Estimated by a model fitted to DFT

Formula; Symmetry; System; Method; Remark; Result
monoclinic ZrO2; P2_1/c; migration of the Ba interstitial, doubly positive; surrogate hybrid DFT (HSE06); -; migration barrier 2.02 eV
Hf1 O4 Si1; I4_1/amd; defect pair of Ga on the Hf site and Ta on the Hf site; surrogate hybrid DFT (HSE06); shallow levels aren't counted; (1+/0) donor level above the valence band 0.4 eV
monoclinic HfO2; P2_1/c; defect pair of La on the Hf site and the Fe interstitial; surrogate hybrid DFT (HSE06); -; binding energy (positive = bound) for neutral pair from neutral constituents 3.42 eV
wurtzite GaN; -; defect pair of Hf on the Ga site and the Na interstitial; surrogate hybrid DFT (HSE06); -; binding energy (positive = bound) for E_F = E_v + E_g/2 -0.38 eV
2H-WSe2; -; defect pair of F on the Se site and Mo on the W site; ML-predicted hybrid DFT (HSE06); -; binding energy (positive = bound) for (F_Se-Mo_W)• formed from F_Se• + Mo_W× 0.06 eV
4H-SiC; P6_3mc; defect pair of In on the C site and a C interstitial; estimated hybrid DFT (HSE06); shallow levels aren't counted; (0/1-) acceptor level below the conduction band 0.88 eV
zinc-blende CdTe; F-43m; defect pair of Nb on the Cd site and Sb on the Cd site; ML-predicted hybrid DFT (HSE06); -; binding energy (positive = bound) for (Nb_Cd-Sb_Cd)•• formed from Nb_Cd• + Sb_Cd• -0.15 eV
HfZrO4; Pc; F on O's site next to interstitial Zr, an ordered alloy; ML-predicted hybrid DFT (HSE06); -; binding energy (positive = bound) for (F_O-Zr_i)× formed from F_O• + Zr_i′ 0.5 eV
zinc-blende Si0.5Ge0.5; F-43m; defect pair of P on the Ge site and the Be interstitial, long-range-ordered alloy; estimated hybrid DFT (HSE06); -; binding energy (positive = bound) for (P_Ge-Be_i)• formed from P_Ge• + Be_i× 0.3 eV
zinc-blende GaSb; F-43m; Ga-vacancy-assisted migration of Ga-site Cu, net charge 0; estimated DFT (r2SCAN); -; migration barrier 1.31 eV
wurtzite AlN; -; defect pair of Li on the Al site and the Al vacancy; surrogate hybrid DFT (HSE06); -; binding energy (positive = bound) for (Li_Al-V_Al)′′′ formed from Li_Al′′ + V_Al′ -0.65 eV
zinc-blende InP; F-43m; As on In's site next to interstitial In; ML-estimated hybrid DFT (HSE06); -; binding energy (positive = bound) for (As_In-In_i)••• formed from As_In•• + In_i• 0.57 eV